Estimated by a model fitted to DFT

We ran ML-DFT (r2SCAN) on interstitial tungsten diffusion in hafnia (space group No. 14) (monoclinic, 4+ charge state) and found that its migration barrier is 2.67 eV.

When P migration by the interstitial mechanism in SiC (space group F-43m) (3C, charge 0) is calculated with ML-estimated hybrid DFT (HSE06), the migration barrier is 1.57 eV.

When interstitial palladium diffusion in zinc telluride (1+ charge state) is calculated with ML-predicted hybrid DFT (HSE06), the migration barrier is 0.27 eV.

We ran estimated hybrid DFT (HSE06) on interstitial nitrogen diffusion in zirconium dioxide (space group No. 14) (monoclinic, 5+ charge state) and found that its migration barrier is 1.67 eV.